crystal, symmetry, case, theory, remark, result
(11-20) MgRh2Sn2 surface, "P-3m1, trigonal", -, ML-r²SCAN, -, electron work function 4.4 eV
Ca3AsBr3, "Pm, monoclinic", -, ML-r2SCAN+rVV10, -, effective mass of holes 0.9 m_0
Y12TaAlGaSi8, "Pmn21, orthorhombic", -, ML-r²SCAN, -, unscreened plasma frequency 1.5 eV
LuZr2SiTe3Mo4O16, Cc, -, ML-PBEsol+U, -, static relative permittivity 17
AsI3 bilayer, -, -, ML-r2SCAN+rVV10, this method failed a lab check, interfacial work of separation 0.21 J/m^2
YRh2 on GaN(0001), -, -, ML-r2SCAN with HSE06 band edges, this method failed a lab check, n-type barrier height 1.3 eV
(3 1 -1) Zr3Ga5RuPb2O5 surface, "C2/m, monoclinic", -, ML-r²SCAN, -, specific surface energy 0.8 J/m^2
La6Te13Mo2Ir3, "C2/m, monoclinic", -, ML-r2SCAN+rVV10, -, E_f -1.1 eV/atom
AcAs3, "P63/mmc, hexagonal", -, ML-r²SCAN, -, shear modulus μ 26 GPa
Cu alloyed with Br (T = 500 K), -, -, ML-r²SCAN, -, grain-boundary segregation free energy ΔG_seg -1.2 eV
BaAuAl6, "P-6, hexagonal", -, ML-r²SCAN, -, bulk modulus B 70 GPa
Y2OS2, P21/c, "I on S's site, in the growth that favours it most", ML-r2SCAN with HSE06 band edges, further charges may be stable, energy of defect formation with the Fermi level at the gap centre 0.9 eV
BiV3O8, "C2/m, monoclinic", -, ML-PBEsol+U, -, ion-clamped dielectric constant 6.5
Se, "P3121, trigonal", substitutional Cl dopant (Cl_Se), ML-HSE, further charges may be stable, E(+1/0) - E_VBM 0.5 eV
HfFeRe2B, P4/mmm, -, ML-r²SCAN, -, E_f -0.3 eV/atom
ThAg2RhAl, "P4/nmm, tetragonal", -, ML-r²SCAN, -, bulk modulus B 111 GPa
La2ScTe2S2, "Pmmm, orthorhombic", -, ML-r2SCAN+rVV10, -, E_f -2.0 eV/atom
Mg2Sc2AlAgTe7, "Pmn21, orthorhombic", -, ML-r2SCAN and r2SCAN+rVV10, -, ion-clamped dielectric constant 7.6
ordered Si0.4Ge0.6P2, "P2, monoclinic", vacant P site (Va_P), ML-r2SCAN with HSE06 band edges, further charges may be stable, E(+1/0) - E_VBM 0.3 eV
non-crystalline 91SnO2–3.7Al2O3–2.1Ga2O3–3.2ZnO (mol%), -, -, ML-r²SCAN, a learned potential made the glass, static relative permittivity 14
monolayer MoTe2 on Bi(0001), -, -, ML-r2SCAN+rVV10, -, unrelaxed work of separation W_sep 0.3 J/m^2
(1 0 3) La3Fe2Co2P6Rh12 surface, "P4/mmm, tetragonal", -, ML-r²SCAN, -, electron work function 4.0 eV
hexagonal V2AlC(0001)/β-Mg2Si(111) interface, -, -, ML-r2SCAN+rVV10 with HSE06 band edges, this method failed a lab check, n-type barrier height -0.2 eV
MgZn4O5, P3m1, Cl on O's site, ML-r2SCAN with HSE06 band edges, further charges may be stable, E(+1/0) - E_VBM 2.7 eV
a-HfSiO4/crystalline MoZrN2 interface, -, -, ML-r²SCAN, a learned potential made the glass, unrelaxed work of separation 1.6 J/m^2
Zn(AsF6)F, I4122, -, ML-r²SCAN, without LO-TO splitting, highest phonon wavenumber at q = 0 (without LO–TO splitting) 743 1/cm
(0 1 0) CaYCo4Si5 surface, "Pm, monoclinic", -, an ML model of the study of adsorption in HSE06+D4 (starting from r2SCAN+rVV10's structures), -, H2O adsorption energy (HSE06+D4) -1.0 eV
Li2ThP2, "P-3m1, trigonal", -, ML-r²SCAN, -, E_f -1.2 eV/atom
fcc Au, -, S at infinite dilution, ML-r²SCAN, -, solution energy referenced to the solute's elemental chemical potential 1.4 eV
PtSb on ZnO(000-1), -, -, ML-r²SCAN, -, interface energy 1.2 J/m^2
SrBe5P4, "R3m, rhombohedral", -, ML-HSE, -, estimated E_gap 0.8 eV
non-crystalline Si0.54Ge0.46O0.615N0.923, -, -, ML-r²SCAN, a learned potential made the glass, static relative permittivity 8